These calculated values have been blurred a little, so none is exact

- wurtzite ZnO, nearest-neighbor pair of a vacant Zn site and Mg replacing a Zn atom: approximate HSE06 binding energy with the Fermi level at the valence band's top -0.31 eV
- wurtzite GaN (space group P63mc), Ge on Ga's site next to Mn on Ga's site: approximate HSE06 binding energy (positive if they attract) (Ge_Ga(+1) + Mn_Ga(0) → Ge_Ga–Mn_Ga(+1)) 0.34 eV
- cubic Sc2O3 (space group Ia-3), H_i-H_i complex: approximate HSE06 pair binding energy (H_i(+1) + H_i(+1) → H_i–H_i(+2)) -0.01 eV
- bulk hexagonal BN, carbon on the nitrogen site next to a vacant boron site: approximate HSE06 (remark: C_N–v_B(0) can rearrange into a lower defect; C_N–v_B can rearrange into a lower defect; v_B can rearrange into a lower defect) binding energy in the neutral charge state 2.43 eV
- zinc-blende SiGe (space group F-43m), complex of substitutional As on the Si sublattice and C at a Si site, an ordered alloy: approximate HSE06 (remark: As_Si–C_Si(+1) can rearrange into a lower defect; C_Si(0) can rearrange into a lower defect) complex binding energy with E_F at the valence band's top 0.12 eV
- α-quartz SiO2, Ge at a site normally held by Si with Ga on the Si sublattice as its nearest neighbour: approximate HSE06 binding energy of the +1 complex 0.12 eV
- 3C-SiC, one B atom in place of a host Si atom immediately neighbouring the C-on-Si substitution: approximate HSE06 binding energy in the neutral charge state 0.88 eV
- diamond (C), H interstitial in the first coordination shell of S at a site normally held by C: approximate HSE06 binding energy (positive if they attract) (S_C(+1) + H_i(0) → S_C–H_i(+1)) 3.26 eV
- silicon, F interstitial and Sb occupying one Si site on neighbouring sites: approximate HSE06 binding energy for Sb_Si(+1) + F_i(+1) → Sb_Si–F_i(+2) -0.51 eV
- cassiterite (SnO2), vacancy on the oxygen site beside substitutional aluminum on the tin sublattice: approximate HSE06 binding energy in the neutral charge state 2.71 eV
- β-Si3N4, Al on Si's site next to interstitial H: approximate HSE06 binding energy at E_F = the conduction band's bottom 0 eV
- wurtzite AlN, first-neighbour pair formed by B on the Al sublattice and N at an interstitial site: approximate HSE06 binding energy of the complex formed via B_Al(0) + N_i(+1) → B_Al–N_i(+1) 1.07 eV